# Output of a DFT surrogate for real and hypothetical materials (not simulated directly)

Calculations on amorphous Sn59Si29Sc12 oxide with ML-r2SCAN+rVV10 (remark: a learned potential made the glass) yield a mass density of 5.0 g/cm3. Calculations on a-Ga-Se-Sb-S (26 at.% Se, 22 at.% Sb and 19 at.% S, balance Ga) with ML-r2SCAN+rVV10 (remark: a learned potential made the glass) yield a mass density of 4.8 g/cm3. Calculations on amorphous barium calcium zirconium aluminum oxide (Ba0.48Ca0.24Zr0.18Al0.1O1.23) with ML-r2SCAN+rVV10 (remark: a learned potential made the glass) yield a mass density of 4.8 g/cm3. With ML-r2SCAN+rVV10, we obtain for a-Ti-Zn-O (cation ratio Ti:Zn = 88:12) (remark: a learned potential made the glass) a mass density of 4.1 g/cm3.